At the ML-HSE06 + SOC level, In0.5Al0.5As0.9375P0.0625/CdS0.4375Se0.5625 on Si0.65625Ge0.34375(001) (remark: this method failed a lab check) shows a ΔEc (second layer relative to the first layer) of -0.75 eV. According to ML-HSE06 + SOC, the interface of GaAs1−xSbx (x = 0.875) with cadmium selenide (substrate: ZnTe(110)) (remark: this method failed a lab check) has a ΔEc (second layer relative to the first layer) of -0.52 eV. According to ML-HSE06 + SOC, the interface of Cd0.875Mg0.125S0.8125Se0.1875 with indium phosphide (substrate: InP(001)) (remark: this method failed a lab check) has a ΔEc (second layer relative to the first layer) of 0.10 eV. According to ML-HSE06 + SOC, the interface of In0.5625Al0.4375As0.875Sb0.125 with In0.4375Al0.5625As0.5Sb0.5 (substrate: In0.0625Ga0.9375As(001)) (remark: this method failed a lab check) has a ΔEc (second layer relative to the first layer) of 0.19 eV. At the ML-HSE06 + SOC level, the interface of aluminum nitride with gallium arsenide (substrate: GaN(0001)) (remark: this method failed a lab check) shows a ΔEc (second layer relative to the first layer) of -1.21 eV. At the ML-HSE06 + SOC level, the interface of GaAs1−xPx (x = 0.3125) with GaAs1−xSbx (x = 0.0625) (substrate: AlP(110)) (remark: this method failed a lab check) shows a ΔEc (second layer relative to the first layer) of -0.21 eV. According to ML-HSE06 + SOC, the interface of InxGa1−xN (x = 0.25) with AlxGa1−xN (x = 0.125) (substrate: GaN(0001)) (remark: this method failed a lab check) has a ΔEc (second layer relative to the first layer) of 0.82 eV. According to ML-HSE06 + SOC, Si/Hg0.0625Mg0.9375S on GaAs(001) (remark: this method failed a lab check) has a ΔEc (second layer relative to the first layer) of 0.58 eV. According to ML-HSE06 + SOC, the interface of InxGa1−xP (x = 0.5) with MgS1−xSex (x = 0.75) (substrate: InP(110)) (remark: this method failed a lab check) has a ΔEc (second layer relative to the first layer) of 0.73 eV. At the ML-HSE06 + SOC level, the interface of CdS1−xSex (x = 0.8125) with AlxGa1−xSb (x = 0.1875) (substrate: GaSb(110)) (remark: this method failed a lab check) shows a ΔEc (second layer relative to the first layer) of 0.88 eV. At the ML-HSE06 + SOC level, Ge0.9375Sn0.0625/ZnS0.25Se0.625Te0.125 on Si0.40625Ge0.59375(110) (remark: this method failed a lab check) shows a ΔEc (second layer relative to the first layer) of 0.21 eV. At the ML-HSE06 + SOC level, the interface of cadmium sulfide with In0.625Al0.25Ga0.125P (substrate: GaAs(001)) (remark: this method failed a lab check) shows a ΔEc (second layer relative to the first layer) of 0.85 eV.